Machine-learning estimates, not calculations

- Fd-3m SrPd2(100) on Fm-3m SrF2(110): ML-estimated r2SCAN+rVV10 (remark: this method failed a lab check: work of separation) work per unit area to separate the interface into two free surfaces 0.8 J/m²
- Ba(110) coating on B-terminated aluminium diboride-structured ZrB2(0001): ML-estimated r2SCAN+rVV10 (remark: this method has passed no lab check, and failed one on pairs that react) reversible work per unit area to separate the interface into two free surfaces 3.2 J/m²
- rhombohedral Ni3S2(10-11)/rhombohedral MoS2(0001): ML-estimated r2SCAN+rVV10 (remark: this method failed a lab check: work of separation) work per unit area to separate the interface into two free surfaces 0.5 J/m²
- P-3m1 Nd2O2S(0001) on P-3m1 SrZn2P2(0001): ML-estimated r2SCAN+rVV10 work per unit area to separate the interface into two free surfaces 1.6 J/m²
- P63/mmc Ti(10-11) on Pm-3m K3AuO(100): ML-estimated r2SCAN+rVV10 (remark: this method failed a lab check: work of separation) work per unit area to separate the interface into two free surfaces 1.2 J/m²
- Pm-3m RuAl(100) on P-3m1 CaMg2As2(10-11): ML-estimated r2SCAN+rVV10 (remark: this method failed a lab check: work of separation) work per unit area to separate the interface into two free surfaces 2.6 J/m²
- tetragonal Ni3P(110)/rhombohedral TlBiS2(10-14): ML-estimated r2SCAN+rVV10 (remark: this method failed a lab check: work of separation) work per unit area to separate the interface into two free surfaces 1.4 J/m²
- tetragonal MoO2(101)/hexagonal Nb2GaC(0001): ML-estimated r2SCAN+rVV10 work per unit area to separate the interface into two free surfaces 4.1 J/m²